At the ML-r2SCAN meta-GGA level, CSc2Ge2 (Cmcm) shows a plasmonic quality −ε1/ε2 at 633 nm of 0.0.

According to ML-r2SCAN meta-GGA, tetragonal CuEuPdSc (P4mm) has a plasmonic quality −ε1/ε2 at 633 nm of 0.4.

At the ML-r2SCAN meta-GGA level, monoclinic Cu12Fe15Ga3Mg4Tc2 (C2/m) shows a plasmonic quality −ε1/ε2 at 633 nm of 0.3.

According to ML-r2SCAN meta-GGA, monoclinic C4O3Zr8 (C2/m) has a plasmonic quality −ε1/ε2 at 633 nm of 0.4.

At the ML-r2SCAN meta-GGA level, tetragonal AlIr14Sc (P4/mmm) shows a plasmonic quality −ε1/ε2 at 633 nm of 0.4.

At the ML-r2SCAN meta-GGA level, tetragonal CCo2MgNi (P4/mmm) shows a plasmonic quality −ε1/ε2 at 633 nm of 0.2.

According to ML-r2SCAN meta-GGA, Ag2Ga3Al (C2/m) has a plasmonic quality −ε1/ε2 at 633 nm of 0.8.

According to ML-r2SCAN meta-GGA, La3S4 (Cmmm) has a plasmonic quality −ε1/ε2 at 633 nm of 0.0.

According to ML-r2SCAN meta-GGA, orthorhombic Cr2Eu (Imma) has a plasmonic quality −ε1/ε2 at 633 nm of 0.0.

At the ML-r2SCAN+rVV10 level, ZrBi (Fm-3m) shows a plasmonic quality −ε1/ε2 at 633 nm of 0.0.

At the ML-r2SCAN meta-GGA level, rhombohedral Ag15LaSn5Ti3 (R-3m) shows a plasmonic quality −ε1/ε2 at 633 nm of 0.3.

According to ML-r2SCAN meta-GGA, orthorhombic Ag2La3Ni (Cmmm) has a plasmonic quality −ε1/ε2 at 633 nm of 0.1.

According to ML-r2SCAN meta-GGA, Al8Zn13PdAu (P4/mmm) has a plasmonic quality −ε1/ε2 at 633 nm of 1.0.

At the ML-r2SCAN meta-GGA level, tetragonal Au2Sn2Sr (P4/nmm) shows a plasmonic quality −ε1/ε2 at 633 nm of 0.4.

According to ML-r2SCAN meta-GGA, tetragonal Au4Ba3IrMg3PdZr (P4/mmm) has a plasmonic quality −ε1/ε2 at 633 nm of 0.3.

At the ML-r2SCAN meta-GGA level, LaIrCuIn5 (Imm2) shows a plasmonic quality −ε1/ε2 at 633 nm of 0.2.

According to ML-r2SCAN meta-GGA, hexagonal Hf2O3Zr (P-62m) has a plasmonic quality −ε1/ε2 at 633 nm of 0.0.

At the ML-r2SCAN meta-GGA level, AlY4Pd3 (P63/mmc) shows a plasmonic quality −ε1/ε2 at 633 nm of 0.4.

At the ML-r2SCAN meta-GGA level, tetragonal Co9Cr2Ni (P4/mmm) shows a plasmonic quality −ε1/ε2 at 633 nm of 0.3.

According to ML-r2SCAN meta-GGA, hexagonal IrLaZn (P63/mmc) has a plasmonic quality −ε1/ε2 at 633 nm of 0.0.

At the ML-r2SCAN meta-GGA level, MgCu4Zn3 (P-4m2) shows a plasmonic quality −ε1/ε2 at 633 nm of 4.2.

At the ML-r2SCAN meta-GGA level, cubic AuCaPt4 (F-43m) shows a plasmonic quality −ε1/ε2 at 633 nm of 0.3.

At the ML-r2SCAN meta-GGA level, cubic HfMgPdSc (F-43m) shows a plasmonic quality −ε1/ε2 at 633 nm of 0.2.

At the ML-r2SCAN meta-GGA level, rhombohedral Co13NW12 (R3) shows a plasmonic quality −ε1/ε2 at 633 nm of 0.0.

According to ML-r2SCAN meta-GGA, monoclinic Pd4Ti3Zn2 (C2/m) has a plasmonic quality −ε1/ε2 at 633 nm of 0.0.

At the ML-r2SCAN meta-GGA level, LaYRu2Ga2 (P3m1) shows a plasmonic quality −ε1/ε2 at 633 nm of 0.2.

According to ML-r2SCAN meta-GGA, monoclinic As3P3Ta3V4W7 (P21/m) has a plasmonic quality −ε1/ε2 at 633 nm of 0.0.

According to ML-r2SCAN meta-GGA, hexagonal Al6BaPd4 (P-6m2) has a plasmonic quality −ε1/ε2 at 633 nm of 0.8.

According to ML-r2SCAN meta-GGA, monoclinic Ca4Ir8MgP3 (P21) has a plasmonic quality −ε1/ε2 at 633 nm of 0.1.

At the ML-r2SCAN meta-GGA level, trigonal Ba4Cu (P-3m1) shows a plasmonic quality −ε1/ε2 at 633 nm of 0.7.

At the ML-r2SCAN meta-GGA level, orthorhombic Ga7HfMg7Y (Amm2) shows a plasmonic quality −ε1/ε2 at 633 nm of 0.4.

At the ML-r2SCAN meta-GGA level, orthorhombic Mo5Y (Cmmm) shows a plasmonic quality −ε1/ε2 at 633 nm of 0.1.